ML-r²SCAN+U gives Ba3MgU2O9 in P-3m1 an estimated band gap with spin-orbit coupling of 2.29 eV.
ML-DFT (r2SCAN) predicts that ScHf3N in Pmn21 has a Young's modulus of 175 GPa.
ML-r²SCAN+rVV10 and r²SCAN gives CsTlCd4Te4Se2 in P3m1 a largest shear thickness coupling k2 of 1.6 %.
ML-r²SCAN+rVV10 gives Mg2TeSe in R3m an estimated least direct gap slope with log volume of -2.74 eV.
ML-DFT (r2SCAN) predicts that Li5Hf5Mg4Zn6Rh20 in P1 has an elastic constant (C33) of 238 GPa.
ML-DFT (r2SCAN) gives Zr2TeO6 in P21/c a hydrostatic bulk modulus of 83 GPa.
ML-DFT (r2SCAN) gives Zn2Hg2Te3S in P1 (T = 300 K) a lattice thermal diffusivity of 0.52 mm²/s.
ML-DFT (r2SCAN) gives Mn4WO5 in I4/m a minimum lattice thermal conductivity of 1.28 W/(m K).